Surrogate-model predictions

Fm-3m RbF(100) on C2/m As2Te3(100) by ML-estimated r2SCAN+rVV10 => work of separation 0.17 J/m²
Ce(111) on Hf-ended HfB2(0001) (aluminium diboride structure) by ML-estimated r2SCAN+rVV10 (remark: this method has passed no lab check, and failed one on pairs that react) => work of separation 3.1 J/m²
CsPbF3(100) on top of AlInP2(100) [zincblende (110)] by ML-estimated r2SCAN+rVV10 => work of separation 0.77 J/m²
Mg(0001) on ZnTiO3(0001) (ilmenite structure) by ML-estimated r2SCAN+rVV10 (remark: this method failed a lab check: a work of adhesion's change between two substrates) => work of separation 1.37 J/m²
Cr2AlC(0001) on top of MgBe2N2(0001) by ML-estimated r2SCAN+rVV10 (remark: this method failed a lab check: work of separation) => work of separation 3.88 J/m²
TiSe(10-10) on top of TiSi(110) by ML-estimated r2SCAN+rVV10 => work of separation 1.5 J/m²
TiSi2(010) [Fddd] on top of Ti5Se4(110) by ML-estimated r2SCAN+rVV10 => work of separation 1.37 J/m²
TaN(10-10) [P-6m2] on top of NaYS2(10-14) by ML-estimated r2SCAN+rVV10 (remark: this method failed a lab check: work of separation) => work of separation 0.46 J/m²
W2C(010) on top of AgInSe2(110) by ML-estimated r2SCAN+rVV10 (remark: this method failed a lab check: work of separation) => work of separation 2.12 J/m²
Fm-3m NbN(100) on I-4 ZnAl2Se4(100) by ML-estimated r2SCAN+rVV10 (remark: this method failed a lab check: work of separation) => work of separation 0.61 J/m²
Cu(111) on top of Ba4As2O(101) by ML-estimated r2SCAN+rVV10 (remark: this method failed a lab check: work of separation) => work of separation 1.22 J/m²
PdTe(10-10) on top of K3P(10-10) by ML-estimated r2SCAN+rVV10 (remark: this method failed a lab check: work of separation) => work of separation 0.81 J/m²
SiSe2(100) on top of MgAl2O4(111) by ML-estimated r2SCAN+rVV10 => work of separation 0.62 J/m²
Ag(110) on top of Y6WO12(11-20) by ML-estimated r2SCAN+rVV10 (remark: this method failed a lab check: work of separation) => work of separation 0.82 J/m²
Ir(001) on YSi(111) (CrB type) by ML-estimated r2SCAN+rVV10 (remark: this method has passed no lab check, and failed one on pairs that react) => work of separation 4.49 J/m²
Re(0001) on top of YB12(111) by ML-estimated r2SCAN+rVV10 => work of separation 6.26 J/m²